cadmium(0001) deposited on yttrium tantalate (010) by ML-r²SCAN+rVV10 with HSE06 band edges → electron barrier 0.96 eV
Sn3Fe2CdCu6S12(100) slab [I-4, tetragonal] by ML-r2SCAN → work function 5.35 eV